| Compound | Space group | System | Theory | Ionization potential [eV] |
|---|---|---|---|---|
| Y3WO6(BO3) | P63 | (11-20) surface plane, from the bulk band edges | ML-r²SCAN | 5.8 |
| (1 0 2)-oriented SrAgSeF surface | P4/nmm | from the bulk band edges | ML-HSE | 4.9 |
| (11-20)-oriented SrCoO3 surface | P63mc | from the bulk band edges | ML-r²SCAN+U | 6.2 |
| (0 0 1)-oriented PbMnO3 surface | Pnma | from the bulk band edges | ML-r²SCAN+U | 5.2 |